Estimated by a model fitted to DFT

When a nearest-neighbor pair of a Zr atom occupying a Ga site and Hf on the Ga site in wurtzite GaN [P63mc] is calculated with ML-predicted HSE06 (remark: shallow levels aren't counted), the transition level for +2/+1 relative to the VBM is 3.01 eV.

We ran ML-estimated HSE06 on the 1NN complex of C on the O sublattice with a single Fe atom replacing Hf in monoclinic HfO2 (remark: shallow levels aren't counted) and found that its -1/-3 level, VBM-referenced is 3.75 eV.

When the Li_W substitutional defect paired with F at a site normally held by Se at nearest-neighbour distance in 2H-WSe2 is calculated with estimated HSE06 (remark: shallow levels aren't counted), the 0/-1 ionization level above the VBM is 0.43 eV.

We ran estimated HSE06 on an extra, interstitial N atom beside Nb at a Zn site in zinc-blende ZnS [F-43m] (remark: shallow levels aren't counted) and found that its +2/+1 level relative to the VBM is 0.14 eV.

When the first-neighbour pair formed by Mo on the Ga sublattice and substitutional Be on the Ga site in β-Ga2O3 is calculated with ML-estimated HSE06 (remark: shallow levels aren't counted), the transition level above valence band (+2/+1) is 1.79 eV.

We ran estimated HSE06 on Ca substituting for Ge immediately neighbouring the V_O defect in α-quartz GeO2 [P3121] (remark: shallow levels aren't counted) and found that its transition level above valence band (+1/0) is 1.8 eV.

When a Lu atom occupying a Si site next to Zn replacing a Si atom in Si-I is calculated with ML-predicted HSE06 (remark: shallow levels aren't counted), the transition level above valence band (0/-1) is 0.53 eV.

When P on O's site next to interstitial Li in α-quartz SiO2 [P3221] is calculated with ML-predicted HSE06 (remark: shallow levels aren't counted), the thermodynamic +1/0 level above the valence band is 2.83 eV.

When substitutional Sn on the Ga site paired with C substituting for Ga at nearest-neighbour distance in zinc-blende GaSb is calculated with surrogate HSE06 (remark: shallow levels aren't counted), the ε(+2/0) above the valence band maximum is 0.39 eV.

When a Ta atom occupying a Si site beside substitutional Li on the Si sublattice in β-Si3N4 [P63/m] is calculated with surrogate HSE06 (remark: shallow levels aren't counted), the ε(-2/-3) above the valence band maximum is 5.49 eV.

When gold in place of one carbon atom paired with potassium replacing a carbon atom in 3C-SiC is calculated with ML-predicted HSE06 (remark: shallow levels aren't counted), the (0/-1) level measured from the valence band maximum is 1.57 eV.

We ran ML-estimated HSE06 on P on the S site complexed with vanadium in an interstitial position in 2H-moly disulfide [P63/mmc, no. 194] (remark: shallow levels aren't counted) and found that its donor level (+1/0) above Ev is 1.18 eV.

When an extra, interstitial Li atom paired with interstitial Li in C [Fd-3m] is calculated with ML-predicted HSE06 (remark: shallow levels aren't counted), the (+2/+1) level measured from the valence band maximum is 2.71 eV.

When a Ni_i interstitial beside Ge on the Al site in sapphire (Al2O3) is calculated with ML-predicted HSE06 (remark: shallow levels aren't counted), the -1/-3 charge-state transition energy above the VBM is 7.46 eV.

We ran ML-predicted HSE06 on a complex of Ba occupying one Sn site and one I atom in place of a host O atom at nearest-neighbour separation in rutile SnO2 [P42/mnm] (remark: shallow levels aren't counted) and found that its transition level above valence band (+3/+1) is 0.59 eV.

When As on B's site next to Mo on B's site in bulk hexagonal BN is calculated with estimated HSE06 (remark: shallow levels aren't counted), the thermodynamic +2/+1 level above the valence band is 1.77 eV.